# Estimates from a network trained on simulations for known or invented materials (not simulated directly)

## AuMn–a-SiO₂ interface
ML-DFT-r2SCAN results
remark: a learned potential made the glass
unrelaxed work of separation: 0.12 J m⁻²

## tetragonal AlRu₂Au (111) surface [P4/mmm]
ML-DFT-r2SCAN results
electron work function: 4.91 eV

## CuBSe₂ (110) with a Pd₇Se₄ (110) overlayer
ML-r2SCAN+rVV10 results
remark: this method failed a lab check
W_sep: 1.08 J m⁻²

## triclinic Ni₃Fe₄V₆O₂₄ [P-1]
ML-r2SCAN+U+rVV10 results
remark: without LO-TO splitting
highest-frequency Γ mode without LO–TO splitting: 955 cm⁻¹

## amorphous Si63Al37 oxynitride with 22% N
ML-DFT-r2SCAN results
remark: a learned potential made the glass
static relative permittivity ε_r: 6.34

## RaGe2P2 [P42mc], Ge vacancy
ML-r2SCAN with HSE06 band edges results
remark: further charges may be stable
charge-state transition level (+1/0) referenced to the VBM: 0.32 eV

## orthorhombic CoTiW₂S₆ [Pmmn]
ML-r2SCAN+rVV10 results
rigidity modulus: 61 GPa

## Li₂CO₃ (001)–TiN (001) interface
ML-r2SCAN+rVV10 results
remark: this method failed a lab check
W_sep: 0.51 J m⁻²

## Al3Sc(111) on CaMoO4(112) (scheelite structure)
ML-r2SCAN+rVV10 with HSE06 band edges results
n-type Schottky barrier height: 0.49 eV

## triclinic Ag₂Ti(GdO₃)₂ [P-1]
ML-r2SCAN+U results
bulk modulus B_0: 106 GPa

## KMgF₃ (100)/ZnSe (110) junction
ML-r2SCAN+rVV10 with HSE06 band edges results
valence band offset E_v(KMgF₃) − E_v(ZnSe): -3.69 eV

## LaOBr (001)–Ir (111) interface
ML-r2SCAN+rVV10 with HSE06 band edges results
n-type Schottky barrier height: 2.14 eV

## K4TcO4 [P-1]
ML-DFT-r2SCAN results
formation enthalpy: -1.61 eV per atom

## orthorhombic Ta₃Ru₄Zn [Pmmm]
ML-DFT-r2SCAN results
rigidity modulus: 105 GPa

## orthorhombic NbCuB₃ [Cmcm]
ML-DFT-r2SCAN results
rigidity modulus: 166 GPa

## tetragonal Ca₄GeO₅ [I4]
ML-r2SCAN and r2SCAN+rVV10 results
high-frequency dielectric constant: 4.12